# A fitted model's guesses

With ML-r2SCAN, we obtain for Pd₉ScYSr (space group #123) a plasma frequency ωp of 4.15 eV.
With ML-r2SCAN, we obtain for Sn₄Ag₆CuInBa₅ (space group #15) a plasma frequency ωp of 2.09 eV.
With ML-r2SCAN, we obtain for Cu₅RhY₆ (space group #65) a plasma frequency ωp of 4.41 eV.
With ML-r2SCAN, we obtain for In₁₀Zr₂Mg₄Y₅ (space group #123) a plasma frequency ωp of 3.54 eV.
With ML-r2SCAN, we obtain for SnGaIrSr (space group #160) a plasma frequency ωp of 4.63 eV.
Calculations on PdIrFe₂ (space group #123) with ML-r2SCAN yield a plasma frequency ωp of 4.30 eV.
Calculations on Al₃SbTe₂ (space group #71) with ML-r2SCAN+rVV10 yield a plasma frequency ωp of 5.16 eV.
With ML-r2SCAN, we obtain for Ti₄BaN₄ (space group #111) a plasma frequency ωp of 2.82 eV.
With ML-r2SCAN, we obtain for SnAu₁₀Ba (space group #47) a plasma frequency ωp of 4.45 eV.
With ML-r2SCAN, we obtain for SnSc₄SiC (space group #63) a plasma frequency ωp of 1.10 eV.
With ML-r2SCAN, we obtain for V₃Si₄ (space group #139) a r2SCAN plasma frequency of 2.91 eV.
Calculations on Pb₂AuPt₇ (space group #139) with ML-r2SCAN yield a plasma frequency ωp of 4.18 eV.
Calculations on NiTh (space group #63) with ML-r2SCAN, from the Fermi surface yield a direction-averaged plasma frequency of 4.97 eV.
With ML-r2SCAN, we obtain for ScMg14In (space group P4/mmm) a plasma frequency ωp of 4.81 eV.
Calculations on Ir₆Co₆Fe₅Mg₄Y (space group #65) with ML-r2SCAN yield a plasma frequency ωp of 3.42 eV.
Calculations on IrFe₃Ti (space group #2) with ML-r2SCAN yield a plasma frequency ωp of 3.36 eV.